crystal	space group	method	ΔH$_f$ [eV per atom]
C$_{16}$GeSi$_{15}$	Pm	ML-r²SCAN+rVV10	-0.3
AuBa$_3$Ir$_2$Sr$_3$	P4/mmm	ML-r²SCAN+rVV10	-0.3
Ta$_6$Ti$_2$Zn	P$\bar{6}$2m	ML-r2SCAN meta-GGA	0.0
AlFeIn$_2$Ni$_4$O$_{10}$	P$\bar{1}$	ML-r²SCAN+U	-1.8